Predictions of a model fitted to DFT for real and hypothetical materials

We ran an ML model of the study of adsorption in HSE06 (starting from r2SCAN's structures) on the (010) surface of Ru2P2Se (P21/c) and found that its ΔE_N* (HSE06) is 0.8 eV. We ran an ML model of the study of adsorption in HSE06 (starting from r2SCAN's structures) on a ScFe3(BO3)4(01-12) slab (R32, #155) and found that its adsorption energy E_ads of OH calculated with the HSE06 hybrid functional is 2.0 eV. We ran an ML model of the study of adsorption in HSE06+D4 (starting from r2SCAN's structures) on a gamma-molybdenum ditelluride(230) slab and found that its N adsorption energy (HSE06+D4) is 1.0 eV. When a Co6Pt2Si(131) slab (Cmcm, #63) is calculated with ML-RPBE, the DFT-RPBE adsorption energy E_ads of O is 0.0 eV. We ran ML-RPBE on an Yb6Cu22Zn(11-20) slab (R3m, #160) and found that its DFT-RPBE adsorption energy E_ads of N is -0.4 eV. We ran an ML model of the study of adsorption in HSE06 (starting from r2SCAN's structures) on the (021) surface of LiRh3 (Cmmm) and found that its adsorption energy E_ads of COOH calculated with the HSE06 hybrid functional is -1.8 eV. We ran ML-RPBE on a Zr2Pd(110) slab (I4/mmm, #139) and found that its DFT-RPBE adsorption energy E_ads of H is -0.8 eV. When a Sc8HfZr2(31-1) slab (C2/m, #12) is calculated with ML-RPBE, the DFT-RPBE adsorption energy E_ads of C is 0.1 eV. We ran an ML model of the study of adsorption in HSE06 (starting from r2SCAN's structures) on the (111) surface of ThGe3 (Pm-3m) and found that its ΔE_H* (HSE06) is 0.3 eV. When the (10-10) surface of Mg2InN (P63/mmc) is calculated with ML-RPBE, the DFT-RPBE adsorption energy E_ads of H is -0.3 eV. When the (101) surface of Au3SrSe4 (I-42m) is calculated with ML-RPBE, the DFT-RPBE adsorption energy E_ads of N is 1.9 eV. When a Cu2Ga2SbSiS8(10-1) slab (C2, #5) is calculated with ML-r²SCAN, the meta-GGA (r2SCAN) adsorption energy for *F is -0.3 eV. We ran an ML model of the study of adsorption in HSE06+D4 (starting from r2SCAN's structures) on a Sr3Bi4PtRh(111) slab (P4/mmm, #123) and found that its H adsorption energy (HSE06+D4) is -0.4 eV. We ran ML-r²SCAN on an AlPd12Bi3(114) slab (P4/mmm, #123) and found that its meta-GGA (r2SCAN) adsorption energy for *H is -0.7 eV. We ran ML-RPBE on the (010) surface of YbRu4N5 (Immm) and found that its DFT-RPBE adsorption energy E_ads of N is 0.6 eV. When a Co2GaAs(10-2) slab (P21, #4) is calculated with ML-RPBE, the DFT-RPBE adsorption energy E_ads of C is 2.4 eV. We ran ML-r²SCAN on a Ba12Zn7CdO20(11-2) slab (P21/c, #14) and found that its meta-GGA (r2SCAN) adsorption energy for *H is -0.4 eV. We ran ML-RPBE on the (131) surface of TiSc5C4 (C2/m) and found that its DFT-RPBE adsorption energy E_ads of H is -1.1 eV. We ran an ML model of the study of adsorption in HSE06+D4 (starting from r2SCAN's structures) on a Ce2Sn6Si3(11-21) slab (P-62m, #189) and found that its ΔE_ads(OH) at the HSE06-D4 level is -1.2 eV. We ran ML-r²SCAN on a ZrTi3Si4Se4(001) slab (Pmma, #51) and found that its meta-GGA (r2SCAN) adsorption energy for *N is 1.8 eV. When the (110) face of nickel monosilicide (NiSi) (Pm-3m, #221) is calculated with ML-RPBE, the DFT-RPBE adsorption energy E_ads of O is -0.1 eV. When a Lu4GaTe3(110) slab (P4122, #91) is calculated with ML-RPBE, the DFT-RPBE adsorption energy E_ads of N is -1.1 eV. We ran ML-RPBE on the (001) surface of In32CdBi30Te (Cm) and found that its DFT-RPBE adsorption energy E_ads of H is 0.2 eV. We ran ML-RPBE on a Dy2GeP(010) slab (Cmcm, #63) and found that its ΔE_ads(OH) at the RPBE level is -1.4 eV. We ran ML-BEEF-vdW, on RPBE's structures on the (100) surface of MgTi3Sn4Ru2Rh2 (I4mm) and found that its H adsorption energy (BEEF-vdW) is -0.6 eV. When the (111) surface of Cu4PdS4 (I-42m) is calculated with an ML model of the study of adsorption in HSE06+D4 (starting from r2SCAN's structures), the ΔE_ads(CO) at the HSE06-D4 level is -1.0 eV. We ran an ML model of the study of adsorption in HSE06 (starting from r2SCAN+rVV10's structures) on the (11-2) surface of Y4GaBi (C2/c) and found that its ΔE_H* (HSE06) is -1.2 eV. We ran an ML model of the study of adsorption in HSE06+D4 (starting from r2SCAN+rVV10's structures) on the (01-18) surface of Rh2PtSn (R-3m) and found that its S adsorption energy (HSE06+D4) is -2.1 eV. When the (121) surface of LaNi2Al (Pmmn) is calculated with ML-BEEF-vdW, on RPBE's structures, the S adsorption energy (BEEF-vdW) is -2.7 eV. When a Sc4CO(110) slab (I41md, #109) is calculated with ML-r²SCAN, the meta-GGA (r2SCAN) adsorption energy for *H is -1.3 eV. When a Hf3Zn7Al2(0001) slab (R-3m, #166) is calculated with ML-RPBE, the ΔE_ads(OH) at the RPBE level is -1.2 eV. We ran ML-r²SCAN on a Ti28Au12Si2N21(001) slab (P-1, #2) and found that its meta-GGA (r2SCAN) adsorption energy for *H is -0.4 eV.